According to ML-r2SCAN, Zr12In3Ga3SbPd5 (Immm) has an elastic tensor component C66 of 55.7 GPa.
At the ML-r2SCAN level, In2LuZr (P4/mmm) shows an interband contribution to ε2 at 1.5 eV of 16.5.
At the ML-r2SCAN level, PdScCa (P-62m) shows a longitudinal sound velocity vL of 4.10 km/s.
According to ML-r²SCAN+rVV10, Mg3BeTe4 (P-43m) (at 300 K) has a lattice thermal conductivity of a polycrystal with 100 nm grains of 5.9 W/m·K.
At the ML-r2SCAN level, GdNi2 (P6/mmm) shows a μ0M of 1.638 T.
According to ML-r2SCAN, Al2Ca5Si (I4/mcm) has an rms electron group velocity at EF of 2.96 ×10⁵ m/s.
At the ML-r²SCAN+rVV10 level, Sn2AuSe4 (R-3m) shows a N(EF) of 0.335 per eV per atom.
At the ML-r2SCAN level, LiCo5Te8 (P-421m) shows a degree of spin polarization of the current of 60 %.
According to ML-r2SCAN, U4NaO12 (Im-3m) has a predicted energy gap including spin-orbit interaction of 0.02 eV.
According to ML-r2SCAN, Ga2AuIn (Fm-3m) has an ε′(633 nm) of -38.1.
According to ML-r²SCAN+rVV10, Cs2GeH6I3Br3 (P21) has a cohesive energy per atom with spin-orbit coupling (SOC) of 2.43 eV atom⁻¹.
According to ML-r²SCAN+rVV10, hexagonal MnAs(10-10) deposited on TaN(10-10) [P-6m2] has a contact potential difference V_CPD of -0.62 eV.
At the ML-HSE06 + spin-orbit coupling level, AlGaN (Al fraction 0.75)/InAlN (In fraction 0.1875), (0001) orientation, at the in-plane lattice constant of Al0.5625Ga0.4375N shows a predicted energy gap of Al0.75Ga0.25N of 4.88 eV.
At the ML-r2SCAN level, Pt16Fe2Zn3 (I4/m) shows a highest magnetic moment on any atom of 3.58 μ_B.
At the ML-r2SCAN level, Sc4Cl2PS (P2/m) shows a Debye-averaged speed of sound of 3.86 km/s.
At the ML-r2SCAN level, TaMn (I41/amd) shows a gravimetric heat capacity at constant volume (298 K) of 0.197 kJ/(kg K).
According to ML-r2SCAN, CuFe2ZnAl4Ba2 (I4/mmm) has a product of resistivity and electron mean free path along the least favourable axis of 71 ×10⁻¹⁶ Ω m².
According to ML-r2SCAN, NiCo3MnMg4Sm3S16 (C2/m) (remark: 4f moments left out) has a degree of spin polarization of the current of 94 %.
According to ML-r²SCAN+rVV10 shifted to the HSE06 gap, C5H5Br3GaO (P21/c) has an optical absorption edge at 1 μm⁻¹ (direct transitions only) of 4.28 eV.
At the ML-r2SCAN level, CsLiAs2H4S2O6 (P-1) shows a frequency of the uppermost LO branch as q → 0 of 3156 cm^-1.
At the ML-HSE06 + spin-orbit coupling level, In0.75Ga0.25As/GaAs0.5625Sb0.4375 on InP(001) shows a predicted energy gap of In0.75Ga0.25As of 0.444 eV.
According to ML-r²SCAN shifted to the HSE06 gap + spin-orbit coupling, Al2BiYO6 (Imm2) has a n(589 nm) of 2.24.
According to ML-r²SCAN+rVV10, HfZr3Bi4 (Pmmn) has an inverse volume compressibility of 75 GPa.
According to ML-r²SCAN+rVV10 shifted to the HSE06 gap, C7H7SnNO6 (C2/c) has a predicted absorption onset energy minus bandgap of 0.065 eV.